Properties predicted by machine learning:

## Ir (001) deposited on BaSO4 (100)
ML-r2SCAN+rVV10 with HSE06 band edges results
electron barrier: 4.0 eV

## Na3TcF9 (space group Pma2)
ML-r2SCAN and HSE06 results
electronic permittivity: 2.1

## a-(SiO2)0.59(Ta2O5)0.151(MgO)0.205(Y2O3)0.054
ML-HSE06 hybrid DFT results
remark: a learned potential made the glass
estimated gap with tail states: 5.2 eV

## CaTiO3 (100) (Pnma)/As2Se3 (010) (P2_1/c)
ML-r2SCAN+rVV10 with HSE06 band edges results
valence offset (film less substrate): -2.0 eV

## MgSbS3 (space group R-3, no. 148), Sb-on-S antisite
ML-r2SCAN+rVV10 with HSE06 band edges results
remark: further charges may be stable
transition level above valence band (+1/0): 0.7 eV

## Li3Bi3IrPd(11-20) surface (space group R-3, no. 148)
ML-r2SCAN+rVV10 results
work function: 3.6 eV

## CaNiGe (space group Pnma), Ca and Ni on each other's sites, charge: 0
ML-r2SCAN meta-GGA results
energy to exchange two nearby atoms: 2.6 eV

## Cu (111) deposited on BeO (11−20)
ML-r2SCAN+rVV10 results
remark: this method failed a lab check
work of separation: 0.6 J/m²

## ZrPd4Sn (space group Pm)
ML-r2SCAN meta-GGA results
bulk modulus: 157 GPa

## a-Ge8Te70Se22 (at.%)
ML-r2SCAN with HSE06's shift results
remark: a learned potential made the glass; this method failed a lab check
estimated Tauc gap: 0.7 eV

## β-(InxGa1−x)2O3 (x = 0.125)/β-(AlxGa1−x)2O3 (x = 0.375) heterostructure grown on β-Al1.25In0.5Ga0.25O3(−201)
an ML model of a dielectric-dependent hybrid with spin–orbit coupling results
remark: this method failed a lab check
hole barrier from the first layer into the second: 0.2 eV

## Zr2ZnNi3Si4 (space group P-4m2, no. 115)
ML-r2SCAN meta-GGA results
shear modulus: 82 GPa

## Ba2NiGa7(211) surface (space group P-4m2, no. 115)
ML-r2SCAN meta-GGA results
surface energy: 0.8 J/m2

## amorphous As20Si36Se44
ML-r2SCAN with HSE06's shift results
remark: a learned potential made the glass; this method failed a lab check
estimated Tauc gap: 2.0 eV

## PtSn on InAlAs2(001)
ML-r2SCAN meta-GGA results
interface energy: 0.8 J/m²

## β-AlxIn1−xGaO3 (x = 0.75)/β-(AlxGa1−x)2O3 (x = 0.75) heterostructure grown on β-In0.5Ga1.5O3(010)
an ML model of a dielectric-dependent hybrid with spin–orbit coupling results
remark: this method failed a lab check
electron barrier from the first layer into the second: 0.8 eV

## film of CaBi2 on AlSb (001)
ML-r2SCAN with HSE06 band edges results
remark: this method failed a lab check
electron barrier: 0.8 eV

## ZrBi (space group P6_3/mmc, no. 194)
ML-r2SCAN meta-GGA results
phonon-limited resistivity at 300 K: 47 μΩ cm

## MgInHoF6(0001) surface (space group P312, no. 149), from the bulk band edges
ML-HSE06 hybrid DFT results
remark: 4f levels left out
ionization energy: 6.5 eV

## Re (0001)/1L-α-In2Se3 (tetrahedral In down) contact
ML-r2SCAN+rVV10 with HSE06 band edges results
remark: this method failed a lab check
electron barrier: 0.1 eV

## Ta2TiVCo2 (space group Cmcm), (001) surface
ML-RPBE results
adsorption energy of H by RPBE: -0.9 eV

## Mo (111)/1L-ZrS2 contact
ML-r2SCAN+rVV10 results
unrelaxed work of separation: 2.6 J/m²

## CaCl2 (010) (Pnnm) grown on SrSn (001) (Cmcm), fit 4
ML-r2SCAN+rVV10 results
remark: this method failed a lab check
work of separation: 0.6 J/m²

## ZnSb2S4 (space group C2/m, no. 12), neutral missing Sb atom, antimony chemical potential at its upper limit
ML-r2SCAN+rVV10 results
defect formation energy: 2.3 eV

## a-(TiO2)0.895(Al2O3)0.105
ML-r2SCAN+rVV10 results
remark: a learned potential made the glass
formation energy: -3.3 eV/atom

## Na (110) (Im-3m) contact on CdTe (100) (F-43m)
ML-r2SCAN+rVV10 with HSE06 band edges results
remark: this method failed a lab check
electron barrier: 0.0 eV

## Rb4SnGeSe6 (space group P1), Ge on Rb's site
ML-DD-RSH-CAM results
remark: further charges may be stable
transition level above valence band (+1/0): 2.0 eV

## P21/m ZrSe3(001) on P-4m2 HgCdTe2(112) [zincblende (110)]
ML-r2SCAN+rVV10 with HSE06 band edges results
valence offset (film less substrate): -0.6 eV

## amorphous B39H25Si22N14 at 1.733 g/cm³
ML-r2SCAN+rVV10 results
remark: a learned potential made the glass
Young's modulus: 75 GPa

## BaBeH4 (space group P4_2/nmc, no. 137)
ML-DFT (PBEsol) results
energy of formation: -0.4 eV/atom

## a-Ga7Si9Se84 (at.%)
ML-HSE06 hybrid DFT results
remark: a learned potential made the glass
estimated gap without tail states: 2.1 eV

## Ti4TaNi (space group C2/m, no. 12)
ML-r2SCAN meta-GGA results
bulk modulus: 139 GPa